At the ML-r²SCAN and r²SCAN+rVV10 level, monoclinic SnZnAg2Se2S2 (C2, no. 5) shows a lattice contribution to the permittivity ε_latt of 2.80.
At the ML-r2SCAN meta-GGA level, orthorhombic intermetallic KCuZrBa3 (Cmcm, no. 63) shows a lattice contribution to the permittivity ε_latt of 4.46.
At the ML-r²SCAN+U and HSE06 level, monoclinic calcium manganese zinc phosphide (CaMnZnP2) (P2/m, no. 10) shows a lattice contribution to the permittivity ε_latt of 7.3.
At the ML-r2SCAN meta-GGA level, rhombohedral K7NbW6O24 (R-3, no. 148) shows a lattice contribution to the permittivity ε_latt of 9.1.
At the ML-PBEsol+U level, triclinic barium zinc cobalt fluoride (BaZnCo2F10) (P-1, no. 2) shows a lattice contribution to the permittivity ε_latt of 7.2.
At the ML-r²SCAN and r²SCAN+rVV10 level, monoclinic Cs2GeSe4 (C2/m, no. 12) shows a lattice contribution to the permittivity ε_latt of 2.75.
At the ML-r²SCAN+U and PBEsol+U level, trigonal yttrium iron iridium oxide (YFeIrO6) (P312, no. 149) shows a lattice contribution to the permittivity ε_latt of 22.2.
At the ML-r2SCAN meta-GGA level, cubic Na4Be3P3O12Br (P-43n, no. 218) shows a lattice contribution to the permittivity ε_latt of 2.83.
At the ML-r2SCAN meta-GGA level, rhombohedral NbO2F (R3, no. 146) shows a lattice contribution to the permittivity ε_latt of 31.4.
According to ML-r²SCAN+U and HSE06, monoclinic strontium calcium manganese oxide (Sr3Ca5Mn8O24) (Cm, no. 8) has a lattice contribution to the permittivity ε_latt of 36.7.
At the ML-r2SCAN meta-GGA level, PbAlO(BO3) (Pnma) shows a lattice contribution to the permittivity ε_latt of 8.2.
According to ML-r2SCAN meta-GGA, trigonal AcSiBO5 (P3_121, no. 152) has a lattice contribution to the permittivity ε_latt of 7.3.
According to ML-r2SCAN meta-GGA, triclinic W2ScHf3YN10 (P-1, no. 2) has a lattice contribution to the permittivity ε_latt of 14.7.
According to ML-r²SCAN+U and HSE06, monoclinic SnMnScCaO6 (P2, no. 3) has a lattice contribution to the permittivity ε_latt of 12.4.
According to ML-r2SCAN meta-GGA, monoclinic intermetallic TiRhSn (Cm, no. 8) has a lattice contribution to the permittivity ε_latt of 12.0.
At the ML-r2SCAN meta-GGA level, RaGd2Ta2N6 (I4/mmm) shows a lattice contribution to the permittivity ε_latt of 45.5.
At the ML-r²SCAN and r²SCAN+rVV10 level, orthorhombic Cu2Sc2Na7SbS9 (Imm2, no. 44) shows a lattice contribution to the permittivity ε_latt of 10.3.
According to ML-r2SCAN meta-GGA, orthorhombic cesium copper cobalt selenide (CsCuCoSe3) (Cmcm, no. 63) has a lattice contribution to the permittivity ε_latt of 4.13.
According to ML-r2SCAN meta-GGA, Na3Al9O2S13 (P-6) has a lattice contribution to the permittivity ε_latt of 4.40.
At the ML-r2SCAN meta-GGA level, rhombohedral Nd6SeO12 (R-3, no. 148) shows a lattice contribution to the permittivity ε_latt of 12.6.
At the ML-r²SCAN and PBEsol+U level, LaMg2ZnP3 (P63/mmc) shows a lattice contribution to the permittivity ε_latt of 8.8.
According to ML-r²SCAN+U and HSE06, cubic CrTiRb4Cl8F4 (P2_13, no. 198) has a lattice contribution to the permittivity ε_latt of 3.53.
At the ML-r²SCAN and r²SCAN+rVV10 level, triclinic C30H30N4O8 (P-1, no. 2) shows a lattice contribution to the permittivity ε_latt of 1.19.
At the ML-r2SCAN meta-GGA level, orthorhombic terbium manganese oxide (TbMnO3) (Pnma, no. 62) shows a lattice contribution to the permittivity ε_latt of 12.1.